| crystal | symmetry | system | theory | work function [eV] |
|---|---|---|---|---|
| PaMgFe2 | Fm-3m, #225 | (100) surface | ML-DFT-r2SCAN | 3.42 |
| Ba2Sr3Si7 | P-62m, #189 | (10-10) surface | ML-DFT-r2SCAN | 2.91 |
| V2Ru4GaSn | P4/mmm, #123 | (201) surface | ML-DFT-r2SCAN | 4.26 |
| Ba2Ge6F3 | P-3m1 | (0001) surface | ML-DFT-r2SCAN | 2.44 |
| Ba3Au4As4 | C2/m, #12 | (20-3) surface | ML-DFT-r2SCAN | 3.45 |
| Ga3Ni36Ge4B26 | Cmmm, #65 | (100) surface | ML-DFT-r2SCAN | 5.03 |
| TaFeIn2 | Cccm, #66 | (100) surface | ML-DFT-r2SCAN | 4.27 |
| Mg3Ru2O7 | Cmc21 | (100) surface | ML-DFT-r2SCAN | 3.77 |
| Y4SiS4 | C2/m, #12 | (101) surface | ML-DFT-r2SCAN | 3.79 |
| Sb | R-3m, #166 | (0001) surface | ML-r²SCAN+D4 | 4.24 |
| YCuZnIn | F-43m, #216 | (110) surface | ML-DFT-r2SCAN | 3.92 |
| CsGa7 | R-3m, #166 | (01-12) surface | ML-DFT-r2SCAN | 3.29 |
| Cs8Sb | I4/m, #87 | (301) surface | ML-DFT-r2SCAN | 1.82 |
| Pt4In | Cmmm, #65 | (001) surface | ML-DFT-r2SCAN | 4.90 |
| Nb2WRe5N12 | Cm, #8 | (001) surface | ML-DFT-PBEsol | 4.82 |
| Sr3LaSc3Cu4Rh6 | Imm2, #44 | (001) surface | ML-DFT-r2SCAN | 2.33 |
| Hf4RhAu | P4/mmm | (116) surface | ML-DFT-r2SCAN | 3.98 |
| Zr6ON2 | C2/m, #12 | (100) surface | ML-DFT-r2SCAN | 3.86 |
| Sr4AgTi3O12 | Im-3m | (332) surface | ML-DFT-r2SCAN | 5.53 |
| MgAg5Cd4 | P-1 | (010) surface | ML-DFT-r2SCAN | 4.30 |
| Ni4Fe3 | I4/mmm | (105) surface | ML-DFT-r2SCAN | 4.86 |
| Nb8W5Ir3 | Pmmm | (001) surface | ML-DFT-r2SCAN | 4.57 |
| Y2MgRu | Pnma, #62 | (011) surface | ML-DFT-r2SCAN | 2.95 |
| Sr2AuTe | Cmcm, #63 | (130) surface | ML-DFT-r2SCAN | 2.66 |
| IrAg2 | I4/mmm, #139 | (001) surface | ML-DFT-r2SCAN | 4.06 |
| Ba4Ag2Fe5 | P2/m, #10 | (001) surface | ML-DFT-r2SCAN | 2.27 |
| Zn2Sn | Cmcm, #63 | (011) surface | ML-DFT-r2SCAN | 4.23 |
| Sr2NiGa5Si | Pmmn, #59 | (121) surface | ML-DFT-r2SCAN | 3.61 |
| LaTaGa2 | P4/mmm, #123 | (112) surface | ML-DFT-r2SCAN | 3.30 |
| TiNbAl6 | P4/mmm, #123 | (110) surface | ML-DFT-r2SCAN | 4.01 |
| FeCo2N | C222_1, #20 | (010) surface | ML-DFT-r2SCAN | 4.52 |
| AcTe | Pm-3m, #221 | (110) surface | ML-DFT-r2SCAN | 2.56 |